* Cs2KTlAs2 (space group #72), (011)-oriented surface: ML-r²SCAN ionization potential 2.5 eV
* bilayer LaSe3: ML-r2SCAN+rVV10 (remark: this method failed a lab check) work of separation 0.34 J/m²
* ZnSeTe (Te content 50%)/AlAsP (P content 25%) on GaAs(001): ML-HSE06 + SOC (remark: this method failed a lab check) hole barrier from the first layer into the second 0.4 eV
* LiBaBr3 (space group #11), (001)-oriented surface: ML-r2SCAN+rVV10 ionization potential 6.8 eV
* SrCuYTe2S (space group #3): ML-HSE estimated band gap 1.3 eV
* amorphous 66Y2O3-34La2O3 (mol%): ML-r2SCAN+rVV10 (remark: a learned potential made the glass) density 5.5 g/cm³
* LaBiO3 (space group Pnma): ML-HSE electronic permittivity 4.8
* a-Si42C30B28 (2.588 g/cm3): ML-r2SCAN+rVV10 (remark: a learned potential made the glass) Young's modulus 225 GPa
* 6H SiC(0001)B/GeSb2Te4(0001): ML-r2SCAN+rVV10 with HSE06 band edges valence offset (film less substrate) -0.9 eV
* Ca4GeN4 (space group P-1), (01-1) surface, from the bulk band edges: ML-r²SCAN ionization potential 3.0 eV
* Ra2TeSe2 (space group #139): ML-r2SCAN+rVV10 hole mass 0.9 m_e
* Na2Mg2P3O9N (space group #198): ML-r2SCAN and HSE06 static permittivity 6.4
* amorphous Si1O0.44N1.04 on monolayer WSe2: ML-r2SCAN with hybrid band edges (remark: a learned potential made the glass; this method failed a lab check) electron barrier 1.6 eV
* RhGe on H-terminated diamond(001): ML-r2SCAN with HSE06 band edges (remark: this method failed a lab check) electron barrier 4.9 eV
* Lu(0001)/MgO(100) Schottky contact: ML-r2SCAN+rVV10 with HSE06 band edges (remark: this method failed a lab check) electron barrier 1.8 eV
* Ag4Se (space group #129), (111)-oriented surface: ML-r²SCAN work function 4.5 eV
* AlAsP (P content 68.75%)/Hg0.3125Zn0.6875S0.5Se0.5 on GaAs(110): ML-HSE06 + SOC (remark: this method failed a lab check) electron barrier from the first layer into the second -0.6 eV
* amorphous Fe73P9B7Si11: ML-r²SCAN (remark: a learned potential made the glass) density 6.9 g/cm³
* LuMg(100)/tetragonal PbTiO3(100) Schottky contact: ML-r2SCAN+rVV10 with HSE06 band edges (remark: this method failed a lab check) electron barrier 0.2 eV
* amorphous Si67Y33 oxide: ML-r²SCAN (remark: a learned potential made the glass) formation energy -3.2 eV/atom
* RhPdAs2 (space group #164): ML-r²SCAN bulk modulus 150 GPa
* Se2O3F2 (space group #71), (100)-oriented surface, from the bulk band edges: ML-HSE ionization potential 8.3 eV
* LaMoN3 (space group #159), O on the N site (O(N)), in the growth that favours it most: ML-r2SCAN with HSE06 band edges (remark: further charges may be stable) formation energy with Fermi level in mid gap -0.3 eV
* MnCo5Ga4 (space group #123), (212)-oriented surface: ML-r²SCAN adsorption energy of H by r2SCAN -0.8 eV